AgSbO3/PbTiO3 (substrate: LaAl0.75Sc0.25O3(001))
functional: an ML model of a dielectric-dependent hybrid + SOC
remark: this method failed a lab check
conduction band offset of PbTiO3 with respect to AgSbO3: 1.9 eV

β-Ga0.5Al1.5O3/β-Ga1.25Al0.75O3 (substrate: β-Al0.5Ga1.5O3(001))
functional: an ML model of a dielectric-dependent hybrid + SOC
remark: this method failed a lab check
conduction band offset of β-Al0.75Ga1.25O3 with respect to β-Al1.5Ga0.5O3: -0.7 eV

β-Ga1.5Al0.5O3/β-Al0.75In0.5Ga0.75O3 (substrate: β-AlGaO3(010))
functional: an ML model of a dielectric-dependent hybrid + SOC
remark: this method failed a lab check
conduction band offset of β-Al0.75In0.5Ga0.75O3 with respect to β-Al0.5Ga1.5O3: -0.7 eV

β-In0.25Al0.75GaO3/β-Al0.5In0.25Ga1.25O3 (substrate: β-Al0.25In0.5Ga1.25O3(010))
functional: an ML model of a dielectric-dependent hybrid + SOC
remark: this method failed a lab check
conduction band offset of β-Al0.5In0.25Ga1.25O3 with respect to β-Al0.75In0.25GaO3: -0.3 eV

Ba0.5Pb0.5Zr0.5Sn0.5O3/LaLuO3 (substrate: NaTaO3(001))
functional: an ML model of a dielectric-dependent hybrid + SOC
remark: this method failed a lab check
conduction band offset of LaLuO3 with respect to Ba0.5Pb0.5Zr0.5Sn0.5O3: 2.7 eV

β-Al1.5In0.25Ga0.25O3/β-Ga1.25Al0.75O3 (substrate: β-Al0.5In0.25Ga1.25O3(010))
functional: an ML model of a dielectric-dependent hybrid + SOC
remark: this method failed a lab check
conduction band offset of β-Al0.75Ga1.25O3 with respect to β-Al1.5In0.25Ga0.25O3: -0.2 eV

Pb0.5Ca0.5SnO3/Ag0.5K0.5NbO3 (substrate: YScO3(001))
functional: an ML model of a dielectric-dependent hybrid + SOC
remark: this method failed a lab check
conduction band offset of K0.5Ag0.5NbO3 with respect to Ca0.5Pb0.5SnO3: -1.2 eV

YInO3/PbZrO3 on SrSnO3(001)
functional: an ML model of a dielectric-dependent hybrid + SOC
remark: this method failed a lab check
conduction band offset of PbZrO3 with respect to YInO3: -0.8 eV

PbTiO3/KNbO3 (substrate: BaSn0.75Ge0.25O3(001))
functional: an ML model of a dielectric-dependent hybrid + SOC
remark: this method failed a lab check
conduction band offset of KNbO3 with respect to PbTiO3: -0.4 eV

AgNbO3/CaZr0.5Ge0.5O3 on KTaO3(001)
functional: an ML model of a dielectric-dependent hybrid + SOC
remark: this method failed a lab check
conduction band offset of CaZr0.5Ge0.5O3 with respect to AgNbO3: 2.8 eV

Ba0.5Pb0.5TiO3/KTa0.5Nb0.5O3 on SrTiO3(001)
functional: an ML model of a dielectric-dependent hybrid + SOC
remark: this method failed a lab check
conduction band offset of KTa0.5Nb0.5O3 with respect to Ba0.5Pb0.5TiO3: -0.2 eV

Sr0.5Pb0.5Sn0.75Ti0.25O3/CaSnO3 (substrate: SrTiO3(001))
functional: an ML model of a dielectric-dependent hybrid + SOC
remark: this method failed a lab check
conduction band offset of CaSnO3 with respect to Sr0.5Pb0.5Sn0.75Ti0.25O3: -0.2 eV

Na0.5Ag0.5TaO3/Sr0.5Ca0.5Sn0.25Ti0.75O3 on SrGeO3(001)
functional: an ML model of a dielectric-dependent hybrid + SOC
remark: this method failed a lab check
conduction band offset of Sr0.5Ca0.5Sn0.25Ti0.75O3 with respect to Na0.5Ag0.5TaO3: 0.0 eV

SrSnO3/LaSc0.75Al0.25O3 (substrate: Sr0.5Pb0.5Hf0.5Sn0.5O3(001))
functional: an ML model of a dielectric-dependent hybrid + SOC
remark: this method failed a lab check
conduction band offset of LaAl0.25Sc0.75O3 with respect to SrSnO3: 2.6 eV

SrTi0.5Hf0.5O3/Ba0.5Sr0.5Sn0.75Ge0.25O3 (substrate: LaAl0.25Sc0.75O3(001))
functional: an ML model of a dielectric-dependent hybrid + SOC
remark: this method failed a lab check
conduction band offset of Ba0.5Sr0.5Sn0.75Ge0.25O3 with respect to SrHf0.5Ti0.5O3: -1.6 eV

β-Ga1.25Al0.75O3/β-In0.5Al1.5O3 (substrate: β-Al1.5In0.25Ga0.25O3(−201))
functional: an ML model of a dielectric-dependent hybrid + SOC
remark: this method failed a lab check
conduction band offset of β-Al1.5In0.5O3 with respect to β-Al0.75Ga1.25O3: 0.4 eV